Estimates, from a fitted model

YBe$_{12.98}$Pt$_{0.02}$ exhibits an ML-estimated stiffness coefficient C12 of 47 GPa.